Rough figures, taken from calculations and perturbed at random

Compound & Case & Theory & +1/0 thermodynamic level below the CBM [eV] \\
\hline
monoclinic HfO2 & W occupying one Hf site immediately neighbouring Y substituting for Hf & approximate HSE06 & 2.76 \\